Task: estimate the ML-HSE06 hybrid DFT result for CaLi2O4(110) surface (I41/a) (from the bulk band edges).
Answer: ionization potential 5.8 eV

Task: estimate the ML-r2SCAN meta-GGA result for GeRh3Zr2 (R-3m).
Answer: formation energy -0.8 eV per atom

Q: What does ML-r2SCAN meta-GGA give for CoFeSi (P-3m1)?
A: The mean linear thermal expansion at 300 K is 11 ppm/K.

Q: What does ML-r2SCAN meta-GGA give for thallium in platinum at 450 K?
A: The free energy of segregation to grain boundaries is -0.5 eV.

Q: What does ML-r2SCAN+rVV10 give for Ba3Sc3Se8Zr (R-3m)?
A: The formation energy is -2.0 eV per atom.

Task: estimate the ML-r2SCAN+rVV10 result for KAgSe2 (C2/c) (at 300 K).
Answer: isotopically pure lattice thermal conductivity 1.0 W/(m K)

Q: What does ML-r2SCAN meta-GGA give for the (001) surface of KMg2Zn2Sb2P (P4/mmm)?
A: The ionization potential is 2.1 eV.

Q: What does ML-r2SCAN meta-GGA give for MgNi4O5 (P3m1) (at 300 K)?
A: The isotopically pure lattice thermal conductivity is 23 W/(m K).

Q: What does ML-r2SCAN+rVV10 give for monolayer phosphorene on VSe2?
A: The unrelaxed work of separation is 0.3 J/m².

Q: What does ML-r2SCAN+U give for AlOSr3 (C2/m)?
A: The bulk modulus is 33 GPa.

Q: What does ML-r2SCAN+rVV10 give for Cu3Au(111) on HfO2(100) (polar orthorhombic hafnia structure) (remark: this method failed a lab check)?
A: The work of separation is 0.9 J/m².

Q: What does ML-r2SCAN meta-GGA give for HfSiO4 with a largely disordered Ni3Hf metal gate (remark: a learned potential made the glass; this method failed a lab check)?
A: The effective work function is 4.1 eV.

Q: What does ML-r2SCAN+D3 give for a-Se0.84Ge0.15Ga0.01 (remark: a learned potential made the glass)?
A: The predicted gap without tail states is 1.7 eV.

Q: What does ML-RPBE give for AsCa3P2Pd2(010) surface (Cmcm)?
A: The adsorption energy of NH2 by RPBE is -0.2 eV.

Q: What does ML-r2SCAN meta-GGA give for Ca3S6Te (P21/c) (at 300 K)?
A: The isotopically pure lattice thermal conductivity is 1.4 W/(m K).

Task: estimate the ML-r2SCAN meta-GGA result for Sr3CdGa3Co6W2 (R-3m).
Answer: plasma frequency 1.9 eV

Q: What does ML-DFT (PBEsol) give for Co16PSi15 (R3)?
A: The predicted band gap is 0.0 eV.

Task: estimate the ML-r2SCAN meta-GGA result for FeLi2S5Y2 (Cm) (at 300 K).
Answer: isotopically pure lattice thermal conductivity 2.4 W/(m K)

Q: What does ML-r2SCAN+rVV10 give for amorphous silicon zirconium tantalum calcium oxynitride (Zr/(Si+Zr+Ta+Ca) = 0.07, Ta/(Si+Zr+Ta+Ca) = 0.05, Ca/(Si+Zr+Ta+Ca) = 0.04, N/(N+O) = 0.75) (remark: a learned potential made the glass)?
A: The formation energy is -1.6 eV/atom.

Q: What does ML-r2SCAN on a learned potential's paths give for S diffusing interstitially in H2RbS2Tl (I4/m) (path: the easiest)?
A: The migration barrier is 0.4 eV.

Q: What does ML-r2SCAN meta-GGA give for a neutral Te vacancy in Hf5FeTe12 (C2/m) (Te-rich)?
A: The formation energy is 1.5 eV.

Task: estimate the ML-r2SCAN+U result for Sr7CaFe4Mo4O24 (P-1) (at 300 K).
Answer: isotopically pure lattice thermal conductivity 2.5 W/(m K)

Task: estimate the ML-r2SCAN meta-GGA result for NbTe(001) surface (Pnma).
Answer: surface energy 0.5 J/m²

Q: What does ML-r2SCAN meta-GGA give for LaAgBi2 (I-42m)?
A: The plasma frequency is 4.1 eV.

Task: estimate the ML-r2SCAN+rVV10 with HSE06 band edges result for a Ru (0001)/LiGaO2 (100) stack.
Answer: electron barrier 1.8 eV

Task: estimate the ML-r2SCAN meta-GGA result for Al3BaPd (Cmcm).
Answer: shear modulus 36 GPa

Task: estimate the ML-r2SCAN+U result for TiMgO4 (C2221).
Answer: mean electron effective mass 3 electron masses

Task: estimate the ML-r2SCAN meta-GGA result for Mg8Rh2Zn (Imma).
Answer: formation energy -0.3 eV per atom

Task: estimate the ML-HSE06 with spin-orbit coupling where it matters, over all directions result for FeRuP4 (P2/c).
Answer: mean electron effective mass 1.0 electron masses

Task: estimate the ML-r2SCAN, quasi-harmonic to first order result for NaAuGa (Cmcm).
Answer: mean linear thermal expansion at 300 K by r2SCAN 27 10⁻⁶/K

Task: estimate the ML-HSE06 hybrid DFT result for Mg3Ti7Ga2CoS18 (P4/m).
Answer: predicted band gap 0.9 eV

Task: estimate the ML-r2SCAN+rVV10 result for Cs2Cu2PaTe4 (C222).
Answer: mean electron effective mass 3 electron masses